Surrogate-model predictions

P63/mmc Tb(0001) on P6/mmm BaAg5(11-21) by estimated r2SCAN+rVV10 -> work of separation W<sub>sep</sub> 2.2 J/m^2
Cu (111) [Fm-3m] on an Ar (111) [Fm-3m] substrate by estimated r2SCAN+rVV10 (remark: this method failed a lab check: work of separation) -> work of separation W<sub>sep</sub> 0.2 J/m^2
Fm-3m DyH2(111) on Pm-3m TiRe(100) by estimated r2SCAN+rVV10 -> work of separation W<sub>sep</sub> 2.9 J/m^2
Ta<sub>2</sub>AlC (0001) [P6<sub>3</sub>/mmc] on a WB (001) [I4<sub>1</sub>/amd] substrate by estimated r2SCAN+rVV10 -> work of separation W<sub>sep</sub> 5.9 J/m^2